Surrogate-model predictions

| Formula | Functional | Interfacial work of separation [J/m2] |
|---|---|---|
| Sr(10-11)/AuSn(10-10) interface | ML-estimated r2SCAN+rVV10 | 2.1 |
| Zr9S2(001)/HfH2(112) interface | ML-estimated r2SCAN+rVV10 | 2.8 |